Values estimated by a neural network for materials that may not exist (not simulated directly):

Ba<sub>4</sub>ThTi<sub>3</sub>O<sub>12</sub> (space group P4/mnc), (210) surface by ML-r²SCAN => surface formation energy 1.08 J/m²
Mo<sub>3</sub>Ge on top of β-Ga<sub>2</sub>O<sub>3</sub>(100) by ML-r2SCAN with HSE06 band edges (remark: this method failed a lab check) => n-type Schottky barrier 0.45 eV
VCo<sub>3</sub>Al<sub>2</sub> (space group P4/mmm) by ML-r²SCAN => enthalpy of formation -0.41 eV/atom
a-Sn<sub>0.9</sub>Si<sub>0.1</sub>O<sub>2</sub>/GaSb insulator-semiconductor interface by ML-r2SCAN with hybrid band edges (remark: a learned potential made the glass; this method failed a lab check) => CBO (Sn<sub>0.9</sub>Si<sub>0.1</sub>O<sub>2</sub> − GaSb) -0.74 eV